Ag2SrGeS4 (space group I-42m), neutral S vacancy
functional: ML-r2SCAN
vacancy-induced change in total magnetic moment: 0.004 μB

trigonal Ge3B7As3Cu7 (space group #143), V_Cu⁰
functional: ML-r2SCAN
vacancy-induced change in total magnetic moment: 0.000 μB

suredaite (SnPbS3), V_S⁰
functional: ML-r2SCAN
vacancy-induced change in total magnetic moment: 0.000 μB

pyrochlore Pt2Y2O7, V_O⁰
functional: ML-r2SCAN
vacancy-induced change in total magnetic moment: 0.001 μB

monoclinic W2YTlO8 (space group #12), V_O⁰
functional: ML-r2SCAN
vacancy-induced change in total magnetic moment: 0.000 μB

rhombohedral Co3Mg3Si2 (space group #160), V_Co⁰
functional: ML-r2SCAN
vacancy-induced change in total magnetic moment: 0.510 μB

orthorhombic Zr4UN6 (space group #63), V_N⁰
functional: ML-r2SCAN
vacancy-induced change in total magnetic moment: 0.037 μB

trigonal Ir26CoFe3 (space group #164), V_Ir⁰
functional: ML-r2SCAN
vacancy-induced change in total magnetic moment: 0.067 μB

Y4SiN2 (space group Cmcm), neutral N vacancy
functional: ML-r2SCAN
vacancy-induced change in total magnetic moment: 0.004 μB

monoclinic ThAg3S4 (space group #13), V_S⁰
functional: ML-r2SCAN+rVV10
vacancy-induced change in total magnetic moment: -0.001 μB

cubic Ta3Ti13N16 (space group #221), V_N⁰
functional: ML-r2SCAN
vacancy-induced change in total magnetic moment: -0.001 μB

Zn2SnGeN4 (space group Pmn21), neutral N vacancy
functional: ML-r2SCAN
vacancy-induced change in total magnetic moment: 0.340 μB

hexagonal MoCdN2 (space group #186), V_N⁰
functional: ML-r2SCAN
vacancy-induced change in total magnetic moment: 0.192 μB

monoclinic lithium metatitanate (Li2TiO3) (space group #12), V_O⁰
functional: ML-r2SCANh
vacancy-induced change in total magnetic moment: 0.006 μB

tetragonal AlMnPt2 (space group #139), V_Al⁰
functional: ML-PBEsol
vacancy-induced change in total magnetic moment: 0.037 μB

Er3TaTiSi4 (space group P-6), neutral Er vacancy
functional: ML-r2SCAN+rVV10
remark: 4f moments left out
vacancy-induced change in total magnetic moment: 0.004 μB

tetragonal La4Rh3Fe (space group #123), V_Fe⁰
functional: ML-r2SCAN
vacancy-induced change in total magnetic moment: 0.066 μB

Dy3BIr3 (space group R3m), neutral Dy vacancy
functional: ML-r2SCAN
remark: 4f moments left out
vacancy-induced change in total magnetic moment: -0.004 μB

cubic BiNaTeS (space group #216), V_Te⁰
functional: ML-r2SCAN+rVV10
vacancy-induced change in total magnetic moment: 0.001 μB

Pb3BiAuS5 (space group Cm), neutral Bi vacancy
functional: ML-r2SCAN+rVV10
vacancy-induced change in total magnetic moment: 0.244 μB

rhombohedral Mo6TaZr2Hf12N3 (space group #166), V_Zr⁰
functional: ML-PBEsol
vacancy-induced change in total magnetic moment: -0.002 μB

rhombohedral Zn2Cu2Zr15Sb (space group #167), V_Zn⁰
functional: ML-r2SCAN+rVV10
vacancy-induced change in total magnetic moment: 0.005 μB

CdSn4Se5 (space group P3m1), neutral Se vacancy
functional: ML-r2SCAN+rVV10
vacancy-induced change in total magnetic moment: 0.001 μB

orthorhombic potassium tetrathioarsenate (K3AsS4) (space group #31), V_S⁰
functional: ML-r2SCAN
vacancy-induced change in total magnetic moment: -0.001 μB

cubic TiCu3S4 (space group #215), V_Cu⁰
functional: ML-r2SCAN
vacancy-induced change in total magnetic moment: -0.012 μB

orthorhombic TlCdON (space group #29), V_N⁰
functional: ML-r2SCAN
vacancy-induced change in total magnetic moment: 0.003 μB

orthorhombic Nb3La2O9 (space group #74), V_O⁰
functional: ML-r2SCAN
vacancy-induced change in total magnetic moment: 0.007 μB

hexagonal PdSrP (space group #194), V_Pd⁰
functional: ML-r2SCAN
vacancy-induced change in total magnetic moment: 0.000 μB

triclinic CaNa6Ba2O12 (space group #1), V_O⁰
functional: ML-r2SCAN
vacancy-induced change in total magnetic moment: -0.011 μB

monoclinic Au2Co3Fe21HfRb2 (space group #6), V_Hf⁰
functional: ML-r2SCAN
vacancy-induced change in total magnetic moment: 1.938 μB

HfMnNbGa (space group R3m), neutral Mn vacancy
functional: ML-r2SCAN
vacancy-induced change in total magnetic moment: 2.062 μB

orthorhombic Th4Ti2TePbO15 (space group #58), V_O⁰
functional: ML-PBEsol
vacancy-induced change in total magnetic moment: -0.004 μB